ML-r²SCAN gives the (0001) facet of yttrium dioxymonocyanamide in P$\bar{3}$m1 an ionization potential of 6.05 eV.
ML-r2SCAN+rVV10 predicts that the (102) surface of CsAuP in Pmma has an ionization potential of 2.75 eV.
ML-r²SCAN gives the (010) facet of tungstic oxide in Pnma an ionization potential of 8.47 eV.
ML-r2SCAN+rVV10 predicts that the (11$\bar{2}$0) facet of Sn$_{5}$O$_{8}$ in P$\bar{6}$2c has an ionization potential of 5.73 eV.
ML-r2SCAN+rVV10 gives the (100) facet of calcium zirconium oxide in Pbca an ionization potential of 6.28 eV.
ML-r²SCAN gives the (021) facet of La$_{2}$Au$_{2}$Hf$_{3}$O$_{10}$ in Cmce an ionization potential of 5.35 eV.
ML-r²SCAN gives the (001) facet of titania in P4$_{2}$/mnm an ionization potential of 7.29 eV.
ML-r²SCAN predicts that the (100) facet of Ni$_{3}$CrMo$_{2}$O$_{12}$ in P$\bar{1}$ has an ionization potential of 7.31 eV.
ML-r²SCAN gives the (100) surface of YAgTa2O7 in P4122 an ionization potential of 5.68 eV.
ML-r²SCAN gives the (100) surface of SrCaSi2P4 in I-4 an ionization potential of 4.95 eV.
ML-r2SCAN+U gives the (0001) facet of Co$_{3}$Ni$_{4}$V(SO$_{4}$)$_{8}$ in P$\bar{3}$m1 an ionization potential of 6.29 eV.
ML-r²SCAN gives the (10$\bar{1}$1) facet of NaSnO$_{3}$ in R$\bar{3}$ an ionization potential of 5.82 eV.
ML-GGA-PBEsol gives the (10$\bar{1}$1) facet of Ba$_{2}$Pb(TaO$_{4}$)$_{2}$ in R$\bar{3}$m an ionization potential of 4.94 eV.
ML-r2SCAN+rVV10 predicts that the (001) facet of strontium pyrotantalate in Cmcm has an ionization potential of 5.91 eV.
ML-r2SCAN+U+rVV10 gives the (21-31) surface of Cu2SnMoO6 in R-3m an ionization potential of 5.69 eV.
ML-r²SCAN predicts that the (11-1) surface of C16H8O9Sn3 in P-1 has an ionization potential of 5.83 eV.
ML-r²SCAN gives the (010) facet of K$_{3}$LiRhO$_{4}$ in C2/c an ionization potential of 2.78 eV.
ML-r²SCAN predicts that the (10$\bar{1}$4) facet of Mg$_{2}$PbSb$_{2}$S$_{9}$ in R$\bar{3}$c has an ionization potential of 5.98 eV.
ML-r²SCAN predicts that the (0001) facet of Ba$_{2}$Al$_{2}$Hf$_{2}$O$_{8}$S in R$\bar{3}$ has an ionization potential of 4.88 eV.
ML-r²SCAN gives the (0001) facet of Rb$_{4}$MgW$_{2}$S$_{6}$F$_{6}$ in R3 an ionization potential of 5.05 eV.
ML-r²SCAN gives the (113) facet of SrPb$_{3}$OSe$_{3}$ in P4/mmm an ionization potential of 4.41 eV.
ML-GGA-PBEsol predicts that the (110) facet of rubidium lanthanum tantalate in P4$_{1}$22 has an ionization potential of 5.22 eV.
ML-r2SCAN+rVV10 gives the (100) facet of C$_{13}$H$_{12}$S$_{2}$ in P$\bar{1}$ an ionization potential of 4.64 eV.
ML-r2SCAN+U gives the (01-12) surface of La2CoMnO6 in R32 an ionization potential of 4.63 eV.